Machine-learning estimates, not calculations

Calculations on a defect pair of Ag at a substitutional site and an interstitial N atom in diamond cubic elemental silicon with ML-hybrid DFT (HSE06) (remark: shallow levels aren't counted) yield a charge-state transition level (0/+1) under the CBM of 0.93 eV.

With ML-estimated hybrid DFT (HSE06), we obtain for Al migration by the interstitial mechanism in ZrO2 in P21/c (monoclinic, charge +1) a migration barrier of 2.4 eV.

With estimated hybrid DFT (HSE06), we obtain for Y on Al's site next to interstitial H in alpha-Al2O3 in R-3c (remark: shallow levels aren't counted) a charge-state transition level (-1/+1) referenced to the VBM of 5.42 eV.

Calculations on a defect pair of a C dopant on a Si site and an interstitial N atom in zircon (ZrSiO₄) with ML-estimated hybrid DFT (HSE06) (remark: shallow levels aren't counted) yield a charge-state transition level (+1/+2) referenced to the VBM of 2.14 eV.

Calculations on a defect pair of Ba at a substitutional site and C at a substitutional site in diamond-cubic germanium with surrogate hybrid DFT (HSE06) (remark: shallow levels aren't counted) yield a charge-state transition level (-1/0) under the CBM of 0.25 eV.

Calculations on a defect pair of a B dopant on a Si site and an interstitial Mn atom in zircon-type hafnium(IV) silicate with ML-predicted hybrid DFT (HSE06) (remark: shallow levels aren't counted) yield a charge-state transition level (-1/0) referenced to the VBM of 5.16 eV.

Calculations on I on N's site next to interstitial Cr in wurtzite AlN in P63mc with surrogate hybrid DFT (HSE06) (remark: shallow levels aren't counted) yield a charge-state transition level (+1/+2) under the CBM of 1.66 eV.

With surrogate hybrid DFT (HSE06), we obtain for a defect pair of a N dopant on an O site and a Sb dopant on a Ga site in monoclinic gallium sesquioxide (remark: shallow levels aren't counted) a charge-state transition level (+2/+3) under the CBM of 3.4 eV.

With ML-predicted hybrid DFT (HSE06), we obtain for a defect pair of a Ti dopant on a Hf site and an interstitial Cr atom in monoclinic hafnium(IV) oxide in P2₁/c (remark: shallow levels aren't counted) a charge-state transition level (+1/+2) referenced to the VBM of 2.84 eV.

Calculations on a defect pair of a Mo dopant on a Ga site and a missing As atom in zinc-blende gallium monoarsenide in F4̄3m with surrogate hybrid DFT (HSE06) yield a binding energy Eb ((Mo_Ga-v_As)⁻² formed from Mo_Ga⁻¹ + v_As⁻¹, > 0 is attractive) of 1.24 eV.

Calculations on a defect pair of a missing O atom and an interstitial Co atom in hexagonal lanthanum sesquioxide in P3̄m1 with estimated hybrid DFT (HSE06) (remark: shallow levels aren't counted) yield a charge-state transition level (0/+1) referenced to the VBM of 4.22 eV.

With estimated hybrid DFT (HSE06), we obtain for a defect pair of a Mg dopant on a Mo site and a Ta dopant on a Mo site in molybdenite (moly disulfide) in P6₃/mmc (remark: shallow levels aren't counted) a charge-state transition level (-1/0) under the CBM of 1.3 eV.

Calculations on vacancy-assisted diffusion of substitutional C on P sites in zinc-blende indium monophosphide in F4̄3m (q = +2) with estimated DFT (r2SCAN) yield a migration barrier of 2.24 eV.

Calculations on a defect pair of a Cd dopant on a Ga site and a Hf dopant on a Ga site in alpha-gallium mononitride with ML-estimated hybrid DFT (HSE06) yield a binding energy Eb ((Cd_Ga-Hf_Ga)⁺¹ formed from Cd_Ga⁰ + Hf_Ga⁺¹, > 0 is attractive) of 0.17 eV.

Calculations on a defect pair of an In dopant on a C site and a S dopant on a C site in 4H-carborundum with surrogate hybrid DFT (HSE06) (remark: shallow levels aren't counted) yield a charge-state transition level (+2/+3) referenced to the VBM of 0.29 eV.

With ML-hybrid DFT (HSE06), we obtain for a defect pair of an Ag dopant on an In site and a Ga dopant on an In site in cubic diindium trioxide a binding energy Eb ((Ag_In-Ga_In)⁺¹ formed from Ag_In⁺¹ + Ga_In⁰, > 0 is attractive) of 0.28 eV.

With ML-estimated hybrid DFT (HSE06), we obtain for C on Si's site next to Nb on Si's site in beta-Si3N4 in P63/m a binding energy Eb ((C_Si-Nb_Si)⁻³ formed from C_Si⁻² + Nb_Si⁻¹, > 0 is attractive) of 1.32 eV.

Calculations on a defect pair of an I dopant on an O site and an O self-interstitial in wurtzite zinc monoxide in P6₃mc with ML-estimated hybrid DFT (HSE06) yield a binding energy Eb ((I_O-Oᵢ)⁺² formed from I_O⁺¹ + Oᵢ⁺¹, > 0 is attractive) of -0.24 eV.

Calculations on a defect pair of a Ca dopant on a Zr site and a Ti dopant on a Hf site in monoclinic ordered Hf₀.₅Zr₀.₅O₂ in Pc (an ordered alloy) with ML-hybrid DFT (HSE06) yield a binding energy Eb (neutral defects, > 0 is attractive) of 0.46 eV.

Calculations on a defect pair of Sn at a substitutional site and an interstitial N atom in cubic carbon in Fd3̄m with ML-estimated hybrid DFT (HSE06) yield a binding energy Eb (neutral defects, > 0 is attractive) of 0.49 eV.

Calculations on Ga on Si's site next to O on Ge's site in zinc-blende SiGe in F-43m (an ordered alloy) with surrogate hybrid DFT (HSE06) yield a binding energy Eb ((Ga_Si-O_Ge)⁺¹ formed from Ga_Si⁻¹ + O_Ge⁺², > 0 is attractive) of 1.39 eV.

Calculations on a defect pair of a Cl dopant on an O site and an interstitial Mn atom in sinoite (disilicon dinitride oxide) with surrogate hybrid DFT (HSE06) (remark: shallow levels aren't counted) yield a charge-state transition level (+2/+3) under the CBM of 5.5 eV.

Calculations on a defect pair of a Nb dopant on a Ti site and an interstitial Cr atom in anatase titanium(IV) oxide in I4₁/amd with ML-predicted hybrid DFT (HSE06) (remark: shallow levels aren't counted) yield a charge-state transition level (+5/+7) referenced to the VBM of 1.03 eV.